Machine-learning estimates, not calculations

compound	symmetry	case	theory	remark	result
cassiterite (tin(IV) oxide)	-	Se–Ga defect pair (Se_{O}–Ga_{Sn})	ML-HSE	-	binding energy of the complex ((Ga_{Sn}–Se_{O})[+5] from Ga_{Sn}[+1] + Se_{O}[+4], positive means attraction) 2.68 eV
zircon-type hafnium(IV) silicate	-	Y–La defect pair (Y_{Hf}–La_{Si})	ML-predicted HSE	-	binding energy of the complex ((La_{Si}–Y_{Hf})[+1] from La_{Si}[+2] + Y_{Hf}[-1], positive means attraction) 0.69 eV
gallium monoarsenide	-	I–C defect pair (I_{As}–C_{Ga})	ML-HSE	shallow levels aren't counted	(+1/0) donor level above the valence band 1.2 eV
calcium difluoride	Fm-3m, No. 225	In–C defect pair (In_{Ca}–C_{F})	surrogate HSE	shallow levels aren't counted	(+2/+1) double donor level above the valence band 4.02 eV
aluminium nitride	-	H–Ti defect pair (H_{i}–Ti_{Al})	estimated HSE	shallow levels aren't counted	(-1/-2) double acceptor level above the valence band 5.57 eV
gallium monophosphide	-	Y–Ta defect pair (Y_{Ga}–Ta_{Ga})	estimated HSE	-	binding energy of the complex ((Ta_{Ga}–Y_{Ga})[0] from Ta_{Ga}[0] + Y_{Ga}[0], positive means attraction) 0.15 eV
gallium mononitride	-	vanadium interstitial defect complexed with W at the Ga position	ML-HSE	-	binding energy of the complex (E_F at the CBM, positive means attraction) 1.59 eV
corundum aluminum(III) oxide	-	migration of the C interstitial, charge state +2	surrogate r²SCAN	-	migration barrier 2.9 eV